# Learned estimates of DFT results for possibly hypothetical materials

With ML-r²SCAN, we obtain for BiAgPd₄ (C2/m) a formation energy of -0.15 eV per atom.